Rough figures, taken from calculations and perturbed at random

Crystal	Symmetry	Case	Theory	Remark	Result
3C-SiC	-	B on C's site next to a vacancy of C	approximate HSE06	-	Fermi-level-dependent binding energy at the conduction band's bottom 0.45 eV
InGaZnO4	P2/m	N on O's site next to a vacancy of O, an ordered alloy	approximate HSE06	N_O–v_O(+6) may not be converged; N_O(+4) may not be converged	binding energy of the complex formed via N_O(+4) + v_O(+2) → N_O–v_O(+6) -2.29 eV
ZnSe	F-43m	migration of interstitial aluminum, zinc-blende, charge +3	approximate r2SCAN	In r2SCAN a form with the displaced host atom further from the guest, or the host further rearranged, lies up to 0.2 eV below the lowest compact form	rate-limiting migration barrier (in all three dimensions) 1.3 eV
bulk 2H-MoS2	-	first-neighbour pair formed by the Ta-on-Mo substitution and C on the S sublattice	approximate HSE06	-	energy of the -1/-2 transition above the valence band top 0.85 eV
TiO2	P42/mnm	interstitially diffusing N, q = +3, rutile	approximate HSE06	-	hopping barrier for long-range diffusion (in all three dimensions) 1.44 eV
diamond	-	complex of substitutional germanium on the carbon sublattice and interstitial carbon	approximate HSE06	-	energy released by the reaction Ge_C(0) + C_i(+1) → Ge_C–C_i(+1) 1.17 eV
α-GaN	-	complex of Mn replacing a Ga atom and O in place of one N atom	approximate HSE06	-	binding energy (positive if they attract) (between neutral defects) 2.21 eV
silicon	-	complex of a single Si vacancy and Bi substituting for Si at nearest-neighbour separation	approximate HSE06	-	binding energy (positive if they attract) (between neutral defects) 2.27 eV
zinc-blende GaAs	-	As vacancy in the first coordination shell of Be substituting for Ga	approximate HSE06	the host may rearrange around Be_Ga–v_As(-2); v_As can rearrange into a lower defect	charge-conserving binding energy for Be_Ga(-1) + v_As(-1) → Be_Ga–v_As(-2) -0.38 eV
zinc-blende GaP	-	Te atom occupying a P site next to a V_Ga vacancy	approximate HSE06	-	0/-1 thermodynamic level (from VBM) -0.09 eV
CaF2	Fm-3m	N migration by the interstitial mechanism, fluorite-type, charge +1, unpaired electrons: 2	approximate r2SCAN	-	diffusion barrier (in all three dimensions) 0.5 eV
β-Ga2O3	-	Sn on Ga's site next to Sn on Ga's site	approximate HSE06	-	pair binding energy at total charge +2 -0.35 eV
zinc-blende BAs	-	single B vacancy paired with a single As vacancy at nearest-neighbour distance	approximate HSE06	v_As–v_B can rearrange into a lower defect; v_As(+1) can rearrange into a lower defect	energy released by the reaction v_As(+1) + v_B(-1) → v_As–v_B(0) 2.88 eV
wurtzite ZnO	-	In on Zn's site next to Si on Zn's site	approximate HSE06	-	reaction energy gain for In_Zn(+1) + Si_Zn(+2) → In_Zn–Si_Zn(+3) -1.23 eV
α-Al2O3	-	complex of a Ca atom occupying an Al site and Zr replacing an Al atom	approximate HSE06	-	thermodynamic charge transition level (+1/0) from the valence band 1.21 eV
monoclinic HfO2	P21/c	vacancy of Hf next to a vacancy of O	approximate HSE06	v_Hf–v_O(-4) may not be converged	transition level above valence band (-3/-4) 5.75 eV
cuprite Cu2O	-	Cl-on-O substitution and the Cl_O substitutional defect on neighbouring sites	approximate HSE06	-	0/-1 thermodynamic level (from VBM) 1.28 eV
AlN	P63mc	interstitial Zn diffusion, wurtzite, charge 0	approximate HSE06	-	migration barrier (within the (0 0 1) plane) 0.96 eV
HfZrO4	Pc	F on O's site next to La on Zr's site, an ordered alloy	approximate HSE06	-	complex binding energy with E_F at mid-gap 0.35 eV
hexagonal BN	-	nearest-neighbor pair of N substituting for B and B on the N site	approximate HSE06	-	energy lowering upon pairing, B_N(0) + N_B(+1) → B_N–N_B(+1) 5.24 eV
rhombohedral LaAlO3	R-3c	1NN complex of Ca substituting for La with the Ca-on-La substitution	approximate HSE06	-	transition level for 0/-1 relative to the VBM 0.5 eV
monoclinic ZrO2	P21/c	Sr replacing a Zr atom beside a Nb atom occupying a Zr site	approximate HSE06	the host may rearrange around Nb_Zr–Sr_Zr(+2); a lower state of Nb_Zr–Sr_Zr(+2) may be missing; the host may rearrange around Nb_Zr–Sr_Zr(+1)	ε(+2/+1) above the valence band maximum 0.7 eV
tetragonal SrTiO3	-	F_O-Mg_Ti complex	approximate HSE06	sensitive to the host's soft mode; the perfect host can distort, which the reference lacks	binding energy (positive if they attract) (F_O(+1) + Mg_Ti(-2) → F_O–Mg_Ti(-1)) -0.1 eV
low quartz (SiO2)	-	extra Li atom between lattice sites with Ge substituting for Si as its nearest neighbour	approximate HSE06	-	+1/-1 charge-state transition energy above the VBM 5.8 eV
rock-salt MgO	-	complex of substitutional gallium on the magnesium sublattice and a vacant oxygen site	approximate HSE06	-	charge-conserving binding energy for Ga_Mg(+1) + v_O(+2) → Ga_Mg–v_O(+3) -0.84 eV
zinc-blende SiGe	F-43m	1NN complex of one B atom in place of a host Si atom with F at an interstitial site, an ordered alloy	approximate HSE06	B_Si–F_i(0) can rearrange into a lower defect; B_Si–F_i can rearrange into a lower defect	location of ε(0/-2) above the valence band edge 0.73 eV
bulk 2H-WSe2	-	one Cl atom in place of a host Se atom and a vacancy left by a missing Se atom on neighbouring sites	approximate HSE06	-	E_C − ε(0/-1) -0.1 eV
Y2O3	-	interstitial Cu atom [+1], bixbyite	approximate HSE06	The test that the top is a first-order saddle didn't settle	migration barrier (in all three dimensions) 1.05 eV
Ge	-	mobile interstitial Si, q = 0, diamond-cubic	approximate r2SCAN	-	migration barrier (in all three dimensions) 0.96 eV
LiTaO3	R3c	migration of interstitial Pt, rhombohedral, charge +2	approximate r2SCAN	-	migration barrier (in all three dimensions) 1.61 eV
In2O3	Ia-3	vacancy-mediated Cl diffusion, bixbyite, on O's site, paired with a vacancy of O, charge +3	approximate r2SCAN	-	kinetic barrier to long-range diffusion (in all three dimensions) 1.96 eV
β-Si3N4	-	N vacancy next to the Si-on-N substitution	approximate HSE06	-	complex binding energy for total charge +3 -0.2 eV